README: all listed values are machine-learned estimates of what the stated method would give and should not be cited as calculations or measurements. Some random noise has been added.

What does ML-estimated r2SCAN+rVV10 give for the interfacial work of separation of the Cu(001)/SiO2(101) (α-cristobalite structure) junction incorporating C at 11.0 atoms per nm² (remark: this method failed a lab check: a work of adhesion's change between two substrates)? 0.35 J/m2.
Note that the ML-estimated HSE06 defect-pair binding energy for Zr substituting for Ge next to interstitial F in germanium (remark: all defects neutral) is 1.92 eV.
The interfacial work of separation obtained with ML-estimated r2SCAN+rVV10 for the Sn(100)/rock salt-type HfN(001) boundary decorated with H at 0.67 monolayer coverage (remark: this method has passed no lab check, and failed one on pairs that react) is about 1.49 J/m2.
We consider the nearest-neighbour configuration of a single Pd interstitial and a single Sb atom replacing Te in zinc-blende ZnTe, for which the ML-estimated HSE06 defect-pair binding energy (all species neutral, positive for attraction) is 1.5 eV.
The ML-estimated HSE06 prediction for the pairwise binding energy of an interstitial C atom next to C on the O sublattice in TiO2 (I41/amd) (remark: all defects neutral) is 3.3 eV.
Result for Ir(111) on rock salt-type SrO(110) with 1/3 ML of B between them (remark: this method failed a lab check: a work of adhesion's change between two substrates), ML-estimated r2SCAN+rVV10 level, work of adhesion (energy per area to part the interface into relaxed surfaces, leaving the impurity where the energy is lower): 2.9 J/m2.
We consider a single O adatom immediately neighbouring substitutional Y on the Mo site in monolayer MoS2, for which the ML-estimated HSE06 neutral-state binding energy is 0.86 eV.
Checked the ML-estimated r2SCAN relaxed work of separation (cost per unit area of detaching the film, with the impurity on the more favourable face) for rock salt-type TiC(001) covered first with a sheet density of 2.9e14 B atoms per cm² and then with Pt3Sn(111) (remark: not checked against measurements) and got 2.3 J/m2.
As for an interface between Re (hcp) and SiGe(110) containing the In-on-Si substitution (remark: an idealized interface), the energy of segregation (dopant at the optimal interface site minus dopant in the semiconductor) with ML-estimated r2SCAN comes out at about -0.85 eV.
If ML-estimated r2SCAN is used for the Ti3Rh5/Si(110) interface with substitutional Bi (remark: an idealized interface), the resulting segregation energy (energy change on moving the dopant from inside the semiconductor to its most stable interface site) is -1.34 eV.
As for ZnSe (F-43m) containing an interstitial Mn atom and a single Al interstitial as nearest neighbours, the pair binding energy (neutral charge states, negative if unbound) with ML-estimated HSE06 comes out at about 1.89 eV.
Modelling the Yb (fcc)/Si(001) heterointerface hosting Mg on the Si sublattice (remark: an idealized interface) with ML-estimated r2SCAN, one finds that the interface segregation energy (referenced to the dopant inside the semiconductor, negative if the best interface site attracts it) is -2.9 eV.
With the ML-estimated HSE06 functional, the pair binding energy (energy of the isolated neutral defects minus that of the neutral pair) for the C-on-Sr substitution and one Ru atom in an interstitial position in adjacent positions in the SrTiO3 lattice works out to 3.5 eV.
The ML-estimated r2SCAN dopant segregation energy (best interface site relative to the semiconductor interior, negative if the interface is preferred) for an interstitial Cu atom placed at the NbCr2-on-Si(001) interface (remark: an idealized interface) is -1.3 eV.
The neutral-state binding energy obtained with ML-estimated HSE06 for a vacancy in Ge (Fd-3m) after capturing interstitial Mn is 3.54 eV.
